Machine-learning estimates for real and hypothetical materials (not first-principles results)

Crystal	Theory	Remark	Average cation coordination number
amorphous Ti0.76Sr0.13Mg0.11O1.606N0.103	ML-r²SCAN+rVV10	a learned potential made the glass	5.80
amorphous 47.5Y2O3·19.2Al2O3·33.3SiO2	ML-r²SCAN+rVV10	a learned potential made the glass	5.52
amorphous Ti79Si13B8 oxynitride with 39% N	ML-r²SCAN+rVV10	a learned potential made the glass	4.96
amorphous 38.9Ta2O5·61.1GeO2	ML-r²SCAN+rVV10	a learned potential made the glass	4.97
amorphous 46.5SiO2·37.2BaO·16.3Al2O3	ML-r²SCAN+rVV10	a learned potential made the glass	5.15
amorphous 59.3SiO2·26.4ZrO2·9.9Al2O3·4.4BaO	ML-r²SCAN+rVV10	a learned potential made the glass	4.65
amorphous Hf0.78La0.12Lu0.1O1.305N0.39	ML-r²SCAN+rVV10	a learned potential made the glass	6.15
amorphous Sn49Bi31P20 oxide	ML-r²SCAN+rVV10	a learned potential made the glass	5.29